Machine-learning estimates for known or invented materials

AlFeNiO4 (space group P4_122) by ML-r²SCAN+U+rVV10 → bulk elastic modulus 214 GPa
OsCuNb2BaO8 (space group R-3m) by ML-r2SCAN meta-GGA → bulk elastic modulus 191 GPa